ML estimates for materials that may not exist (not calculations):

1. H-terminated diamond(110) covered by HfAl₃: ML-r2SCAN with HSE06 band edges (remark: this method failed a lab check) n-type barrier height 4.91 eV
2. CaSnO₃/CaZr₀.₇₅Hf₀.₂₅O₃ heterostructure on SrTiO₃(001): an ML model of a dielectric-dependent hybrid+SOC (remark: this method failed a lab check) Ec(second layer) - Ec(first layer) 1.53 eV
3. Nb3ZnPt6Rh2 [P4/mmm]: ML-r2SCAN Drude plasma frequency 3.35 eV
4. Au5Zn4 [Immm]: ML-r2SCAN bulk modulus K 131 GPa
5. CuAl2 on SiGe(110): ML-r2SCAN with HSE06 band edges (remark: this method failed a lab check) n-type barrier height 0.77 eV
6. Rb2In2Te3Mo6O19 [P1]: ML-HSE06 high-frequency dielectric constant ε∞ 4.01
7. In₀.₀₆₂₅Al₀.₀₆₂₅Ga₀.₈₇₅Sb/In₀.₁₂₅Al₀.₁₂₅Ga₀.₇₅Sb heterostructure on GaSb(001): ML-HSE06+SOC (remark: this method failed a lab check) Ev(first layer) - Ev(second layer) 0.00 eV
8. (111)-oriented H₂O₈Se₂Zn surface [P2₁/c, monoclinic]: ML-r2SCAN VBM depth below vacuum 8.45 eV
9. BP(110) covered by CoSi: ML-r2SCAN specific interface energy γi 2.30 J m⁻²
10. PbZrO₃/KTaO₃ heterostructure on Ba₀.₅Sr₀.₅ZrO₃(001): an ML model of a dielectric-dependent hybrid+SOC (remark: this method failed a lab check) Ec(second layer) - Ec(first layer) -0.60 eV
11. Tl4SeS2 [Cmcm], (101) surface: ML-r2SCAN+rVV10 surface energy γ 0.31 J m⁻²
12. AgAlSSe [Pmm2, orthorhombic]: ML-HSE06 predicted band gap Eg 1.91 eV
13. Li4WO5 [P-1], interstitial Li: ML-r2SCAN with HSE06 band edges (remark: further charges may be stable) charge-state transition level (+1/0) referenced to the VBM 4.06 eV
14. Ac(111) deposited on GeSe(100): ML-r2SCAN+rVV10 (remark: this method failed a lab check) ideal work of separation 1.84 J m⁻²
15. CdPd₂Te₆ [R-3, rhombohedral]: ML-r2SCAN+rVV10 bulk modulus K 59 GPa
16. Cu₂NaS₄Ta [Ama2, orthorhombic]: ML-r2SCAN conduction-band effective mass 2.11 m_e
17. Sr3Ag3Mg [Cmcm], (010) surface: ML-r2SCAN work function φ 2.46 eV
18. Si₀.₂₈₁₂₅Ge₀.₇₁₈₇₅/In₀.₃₇₅Al₀.₆₂₅As₀.₅P₀.₅ heterostructure on GaAs₀.₅₆₂₅Sb₀.₄₃₇₅(001): ML-HSE06+SOC (remark: this method failed a lab check) Ev(first layer) - Ev(second layer) 0.92 eV
19. KMgPO4·H2O [Pc]: ML-r2SCAN and HSE06 ε(0) 6.45
20. PbSb2Tc2O9 [Cmc21], at 300 K: ML-r2SCAN phonon thermal conductivity of the isotopically pure crystal 1.72 W m⁻¹ K⁻¹
21. KTa₀.₅Nb₀.₅O₃/NaTaO₃ heterostructure on BaTi₀.₂₅Ge₀.₇₅O₃(001): an ML model of a dielectric-dependent hybrid+SOC (remark: this method failed a lab check) Ev(first layer) - Ev(second layer) 0.16 eV
22. ScVO₄ (scandium vanadate) [I4₁/a, tetragonal], Zr-for-Sc substitution (Zr(Sc)), in the growth regime where the defect forms most readily: ML-r2SCAN with HSE06 band edges (remark: further charges may be stable) formation energy with the Fermi level at midgap -0.77 eV
23. CuScSe₃Sr [P2₁/m, monoclinic], Li-for-Sr substitution (Li(Sr)), in the growth regime where the defect forms most readily: ML-r2SCAN with HSE06 band edges (remark: further charges may be stable) formation energy with the Fermi level at midgap 0.15 eV
24. Ca(OH)Cl (calcium hydroxychloride) [C2/m, monoclinic], H-site vacancy (V(H)), in the growth regime where the defect forms most readily: ML-r2SCAN+rVV10 with HSE06 band edges (remark: further charges may be stable) formation energy with the Fermi level at midgap 0.89 eV
25. CaZr₀.₇₅Hf₀.₂₅O₃/CaHfO₃ heterostructure on BiScO₃(001): an ML model of a dielectric-dependent hybrid+SOC (remark: this method failed a lab check) Ec(second layer) - Ec(first layer) 0.46 eV
26. CoRh₂ [I4/mcm, tetragonal], Co diffusion via vacancies, path: the easiest: ML-r2SCAN on a learned potential's paths E_mig 1.14 eV
27. K2BeSi4O10 [P21/c], neutral K vacancy, K-rich: ML-r2SCAN defect formation energy 5.87 eV
28. CuSnO₃ (copper stannate) [P2₁/c, monoclinic]: ML-HSE06 high-frequency dielectric constant ε∞ 4.51
29. ThAl2 [P6/mmm], (10-13) surface: ML-RPBE oxygen adsorption energy calculated with the RPBE functional -2.42 eV
30. Hf (hafnium) [P6₃/mmc, hexagonal], isolated Au solute atom: ML-r2SCAN heat of solution with respect to the pure elemental solute -0.46 eV
31. (001)-oriented LaNNiZn surface [P4/nmm, tetragonal]: ML-LDA surface energy γ 1.15 J m⁻²
32. Cs₂FrP₂Sc [P-3m1, trigonal]: ML-r2SCAN+rVV10 elastic shear modulus 9.3 GPa